formula; symmetry; functional; predicted energy band gap [eV]
NaCaAlF6; P321; ML-r²SCAN; 7.7
BaTiRu; P4/nmm; ML-r²SCAN; 0.0